Output of a DFT surrogate (not calculations):

SiO2 with a Lu3Ti overlayer was studied in ML-r²SCAN (remark: a learned potential made the glass; this method failed a lab check), where its effective work function equals 3.30 eV.

HfO2 with a crystalline Hf3MoC4 overlayer, with 2 interfacial O atoms per nm² was studied in ML-r²SCAN (remark: a learned potential made the glass; this method failed a lab check), where its effective work function equals 4.80 eV.

Within ML-r²SCAN, Al2O3 with a Tl3Cu overlayer (remark: a learned potential made the glass; this method failed a lab check) is found to have an effective work function of 3.79 eV.

Within ML-r²SCAN, SiO2 with an In3Ta overlayer (remark: a learned potential made the glass; this method failed a lab check) is found to have an effective work function of 4.16 eV.